# Neural-network predictions for possibly hypothetical materials (not first-principles results)

triclinic Sr2PrNdMg2Ru2O12 (space group P-1) by ML-r2SCAN+rVV10 => me* 3 m_0
triclinic C10H14N2O3 (space group P-1) by ML-r2SCAN+rVV10 => me* 7 m_0